Estimated by a model fitted to DFT

BaO(100) deposited on KO(110) by ML-r2SCAN+rVV10 => W_sep 0.42 J/m²
FeSn(0001) deposited on TiW(111) [bcc (111)] by ML-r2SCAN+rVV10 => W_sep 4.13 J/m²
C2/m Al2O3(100) on Fm-3m RbF(100) by ML-r2SCAN+rVV10 => W_sep 0.63 J/m²
TaNi₂(112) deposited on FeRh(100) by ML-r2SCAN+rVV10 => W_sep 4.13 J/m²
Im-3m V(100) on Fddd TiSi2(010) by ML-r2SCAN+rVV10 => W_sep 3.92 J/m²
YbIn(110) deposited on Ir₃Si(101) by ML-r2SCAN+rVV10 => W_sep 3.45 J/m²
AcH₂(111) deposited on Er(0001) by ML-r2SCAN+rVV10 => W_sep 1.72 J/m²
CoAl(110) on SrO-ended SrTiO3(001) (cubic perovskite structure) by ML-r2SCAN+rVV10 (remark: this method failed a lab check: a work of adhesion's change between two substrates) => W_sep 0.84 J/m²
Pt₃Si(101̄) deposited on Rh₂P(110) by ML-r2SCAN+rVV10 => W_sep 3 J/m²
Ta₂Si(211) deposited on Co₂MnSi(111) by ML-r2SCAN+rVV10 => W_sep 4.58 J/m²
SrTiO₃(110) deposited on CaGeN₂(110) by ML-r2SCAN+rVV10 => W_sep 1.25 J/m²
ZrTe(112̄0) deposited on tetragonal YSi₂(001) by ML-r2SCAN+rVV10 => W_sep 1.48 J/m²
Fm-3m Ca(111) on Pmmn Cu3Al(100) by ML-r2SCAN+rVV10 => W_sep 2.13 J/m²
Au(110) deposited on ZrRu(111) by ML-r2SCAN+rVV10 => W_sep 3.68 J/m²
β-W(110) deposited on AlAsO₄(011̄2) by ML-r2SCAN+rVV10 (remark: this method failed a lab check: work of separation) => W_sep 3.11 J/m²
TaNi₂(001) deposited on Ca₃VN₃(001) by ML-r2SCAN+rVV10 (remark: this method failed a lab check: work of separation) => W_sep 2.69 J/m²
NbO(100) deposited on NiAl(110) by ML-r2SCAN+rVV10 => W_sep 3.27 J/m²
W₂C(111) deposited on trigonal SiO₂(101̄0) by ML-r2SCAN+rVV10 (remark: this method failed a lab check: work of separation) => W_sep 2.78 J/m²
Rh₂P(100) deposited on BaZnF₄(110) by ML-r2SCAN+rVV10 (remark: this method failed a lab check: work of separation) => W_sep 0.93 J/m²
PdCoO₂(011̄2) deposited on LiZnN(110) by ML-r2SCAN+rVV10 (remark: this method failed a lab check: work of separation) => W_sep 1.15 J/m²
TbTe(100) deposited on ZnF₂(100) by ML-r2SCAN+rVV10 (remark: this method failed a lab check: work of separation) => W_sep 1.15 J/m²
TiAl(101) coating on Sn-ended CaSnO₃(010) (orthorhombic perovskite type) by ML-r2SCAN+rVV10 (remark: this method failed a lab check: a work of adhesion's change between two substrates) => W_sep 3.62 J/m²
Mo(110) coating on TiSi₂(010) (C54 structure) by ML-r2SCAN+rVV10 (remark: this method has passed no lab check, and failed one on pairs that react) => W_sep 4.23 J/m²
La₁₀Si₈O₃(101̄0) deposited on TmTl(111) by ML-r2SCAN+rVV10 => W_sep 1.9 J/m²
Zr₅Te₄(100) deposited on Bi₂Sn₂O₇(110) by ML-r2SCAN+rVV10 (remark: this method failed a lab check: work of separation) => W_sep 1.78 J/m²
I4/mcm V5Si3(101) on Pnma SrCaSn(100) by ML-r2SCAN+rVV10 (remark: this method failed a lab check: work of separation) => W_sep 1.79 J/m²
LaMg(110) deposited on AlInN₂(100) [wurtzite (11-20)] by ML-r2SCAN+rVV10 (remark: this method failed a lab check: work of separation) => W_sep 2.56 J/m²
Pt₃Te₄(0001) deposited on Ba₂ZrS₄(110) by ML-r2SCAN+rVV10 (remark: this method failed a lab check: work of separation) => W_sep 0.31 J/m²
HfRu(110) deposited on YGa₂(0001) by ML-r2SCAN+rVV10 => W_sep 3.12 J/m²
Pm-3m ZrRu(100) on P42/mnm MgF2(100) by ML-r2SCAN+rVV10 (remark: this method failed a lab check: work of separation) => W_sep 1.01 J/m²
P-6m2 MoP(0001) on Fd-3m LaRu2(100) by ML-r2SCAN+rVV10 => W_sep 4.06 J/m²
Ni₃Si(110) deposited on NiS(112̄0) by ML-r2SCAN+rVV10 => W_sep 2.98 J/m²